Machine-learning estimates for known or invented materials (not first-principles results):

ML-r2SCAN run on hexagonal Y2PuGdO5N (#187) finished: shear modulus of elasticity = 68 GPa
ML-r2SCAN run on orthorhombic La4Zn3InSbAu2 (#65) finished: shear modulus of elasticity = 28.5 GPa
ML-r²SCAN+rVV10 run on tetragonal Mg2Cd2O3Se (#115) finished: shear modulus of elasticity = 24.4 GPa
ML-r²SCAN+rVV10 run on orthorhombic CsCeAgS3 (#63) finished: shear modulus of elasticity = 19.5 GPa
ML-r2SCAN run on triclinic BeCdSeS (#2) finished: shear modulus of elasticity = 28.4 GPa
ML-r2SCAN run on rhombohedral Y2AgSn6Si4 (#166) finished: shear modulus of elasticity = 31.8 GPa
ML-r²SCAN+U run on CaNiIrO6 (P312) finished: shear modulus of elasticity = 52 GPa
ML-r2SCAN run on rhombohedral GdZnAsO (#166) finished: shear modulus of elasticity = 52 GPa
ML-PBEsol run on cubic Ti2Si (#216) finished: shear modulus of elasticity = 57 GPa
ML-r²SCAN+rVV10 run on monoclinic Rb7Mn12Sb12 (#12) finished: shear modulus of elasticity = 14.0 GPa
ML-r2SCAN run on tetragonal Be3Al2P4 (#121) finished: shear modulus of elasticity = 63 GPa
ML-r²SCAN+U+rVV10 run on triclinic Ca4V2O9 (#2) finished: shear modulus of elasticity = 31.8 GPa
ML-r²SCAN+U run on orthorhombic Ga4Mn3O7(BO3) (#38) finished: shear modulus of elasticity = 51 GPa
ML-r2SCAN run on Cr2CN (P-6m2) finished: shear modulus of elasticity = 249 GPa
ML-r2SCAN run on orthorhombic Be12Sb4O21 (#44) finished: shear modulus of elasticity = 103 GPa
ML-r2SCAN run on tetragonal Sc9As4P2Se3 (#115) finished: shear modulus of elasticity = 63 GPa